README: all listed values are machine-learned estimates of what the stated method would give and should not be cited as calculations or measurements. Some random noise has been added.

Applied to the Hf5Ge3 (Mn5Si3 type)/SiGe(110) interface with interstitial Li (remark: an idealized interface), surrogate r2SCAN gives the segregation energy (minimum dopant energy over interface sites minus its energy within the semiconductor) as -0.6 eV.
The predicted segregation energy (negative when the best interface site is more stable than a site inside the semiconductor) for interstitial vanadium in the interfacial region of ScGe (CrB type)/Si(110) (remark: an idealized interface), using surrogate r2SCAN, is -2.9 eV.
For a single Te atom replacing Si where ZrVSi meets Si(110) (remark: an idealized interface), the interface segregation energy (lowest-energy interface site minus semiconductor bulk site) at the surrogate r2SCAN level of theory is -2.38 eV.
Checked the surrogate r2SCAN interface segregation energy for the ScSi/SiGe(001) interface with substitutional Sb on the Si site (remark: an idealized interface) and got -1.00 eV.
Checked the surrogate r2SCAN segregation energy for the Al interstitial at the Pt2Ge/Si(001) interface (remark: an idealized interface) and got -4.02 eV.
Note that the surrogate r2SCAN segregation energy (minimum dopant energy over interface sites minus its energy within the semiconductor) for Zn at an interstitial site at the interface between VSi2 and Si(110) (remark: an idealized interface) is about -1.5 eV.
With the surrogate r2SCAN functional, the bulk-to-interface transfer energy (dopant energy at the best interface site minus that in the semiconductor) for one B atom in an interstitial position at the buried interface of NiSi-covered SiGe(110) (remark: an idealized interface) works out to -3.12 eV.
[surrogate r2SCAN] The segregation energy (best interface site versus semiconductor bulk, negative values favour pile-up) for the PtGe2/Si(110) interface with Bi on a host lattice site (remark: an idealized interface) is about -1.19 eV.
